Machine-learning estimates, not calculations

Calculations on F incorporated on the O sublattice complexed with Te incorporated on the O sublattice (FO–TeO) in ferroelectric orthorhombic HfO₂ with ML-estimated HSE06 hybrid DFT yield a complex binding energy (neutral pair from neutral constituents, positive means attraction) of 0.61 eV.